Machine-learning estimates, not calculations

{"formula": "film of AlAs(110) (F-43m) on SiC2N4(110) (Pn-3m)", "xc": "estimated r2SCAN+rVV10", "work of separation per unit area [J m⁻²]": 0.82}